Compound & Functional & Remark & Hole barrier from the first layer into the second [eV] \\
\hline
interface of InxAl1−xAs (x = 0.875) with Al0.5Ga0.5As0.375Sb0.625, (001) orientation, at the in-plane lattice constant of AlAs0.375Sb0.625 & ML-HSE06 + spin-orbit coupling & this method failed a lab check & -0.28 \\
GaAs/In0.375Ga0.625As0.25P0.75 on In0.375Al0.625P(001) & ML-HSE06 + spin-orbit coupling & this method failed a lab check & 0.31 \\